Machine-learning estimates, not calculations

With ML-r2SCAN+rVV10, we obtain for the cubic ScPt3(100)/trigonal CaI2(0001) interface (remark: this method failed a lab check: work of separation) a W_sep of 0.55 J/m².
With ML-r2SCAN+rVV10, we obtain for the cubic ZnS(110)/cubic ScPdSb(100) interface a W_sep of 0.81 J/m².
With ML-r2SCAN+rVV10, we obtain for P63/mcm Hf5Al3N(10-10) on Pm-3m ScAl3(110) a W_sep of 2.52 J/m².
Calculations on the CrB-type TaB(111)/tetragonal CoSn2(110) interface with ML-r2SCAN+rVV10 yield a W_sep of 3 J/m².
Calculations on the cubic YNiBi(110)/rock-salt CdO(100) interface with ML-r2SCAN+rVV10 yield a W_sep of 1.68 J/m².
Calculations on the α-Ta(110)/rhombohedral RbNdO2(0001) interface with ML-r2SCAN+rVV10 (remark: this method failed a lab check: work of separation) yield a W_sep of 0.42 J/m².
With ML-r2SCAN+rVV10, we obtain for the trigonal Sb2Te(0001)/cubic BaS(100) interface (remark: this method failed a lab check: work of separation) a W_sep of 0.33 J/m².
Calculations on Hf(0001)/Nb2C(01−11) with ML-r2SCAN+rVV10 (remark: this method has passed no lab check, and failed one on pairs that react) yield a W_sep of 4.08 J/m².
Calculations on the rhombohedral Bi(01-12)/trigonal Sc2C(01-11) interface with ML-r2SCAN+rVV10 yield a W_sep of 1.8 J/m².
Calculations on the cubic AuZn(110)/orthorhombic FeAl6(100) interface with ML-r2SCAN+rVV10 yield a W_sep of 2.25 J/m².
Calculations on the tetragonal ZnSnP2(110)/perovskite KMgH3(110) interface with ML-r2SCAN+rVV10 yield a W_sep of 1.09 J/m².
Calculations on Na(110)/TaN-terminated Ta2N(−12−11) with ML-r2SCAN+rVV10 (remark: this method has passed no lab check, and failed one on pairs that react) yield a W_sep of 1.21 J/m².